ML-r²SCAN+rVV10 gives Dy3Sc3Si2Br5Cl5 (space group P-1) (remark: 4f levels left out) a predicted energy gap of 0.3 eV.
ML-TASK gives BaRa2Lu6O12 (space group Pn-3) a predicted energy gap of 4.6 eV.
ML-r²SCAN+rVV10 gives Sr3PtSb2 (space group Pnma) a predicted energy gap of 0.2 eV.
ML-r²SCAN+U gives Ni2TaO5 (space group Pca21) a predicted energy gap of 0.5 eV.
ML-r2SCAN meta-GGA predicts that Nb2TcOs (space group Fm-3m) has a predicted energy gap of 0.0 eV.
ML-r2SCAN meta-GGA gives IrPd4Zn5 (space group P4/mmm) a predicted energy gap of 0.0 eV.
ML-r2SCAN meta-GGA gives Mg3Ga9Fe4Rh8 (space group P63mc) a predicted energy gap of 0.0 eV.
ML-r2SCAN meta-GGA gives Zn2PtSi2 (space group I4/mmm) a predicted energy gap of 0.0 eV.
ML-r2SCAN meta-GGA gives Sr3Ag4Co4 (space group I-43m) a predicted energy gap of 0.0 eV.
ML-r2SCAN meta-GGA gives Y3Ru2Pd (space group P4/mmm) a predicted energy gap of 0.0 eV.
ML-r2SCAN meta-GGA gives YPt9In2 (space group P4/mmm) a predicted energy gap of 0.0 eV.
ML-r²SCAN+rVV10 gives LaAcSe4 (space group Cm) a predicted energy gap of 1.0 eV.
ML-r²SCAN+rVV10 gives Ca2MgSnTe4 (space group R-3m) a predicted energy gap of 1.4 eV.
ML-r²SCAN+U predicts that Rb2Ni3PdF12 (space group R-3m) has a predicted energy gap of 1.6 eV.
ML-r²SCAN+rVV10 gives C12H6F2Pb2O4Zn (space group Fdd2) a predicted energy gap of 3.6 eV.
ML-r²SCAN+U gives YMoF6 (space group Fm-3m) a predicted energy gap of 4.6 eV.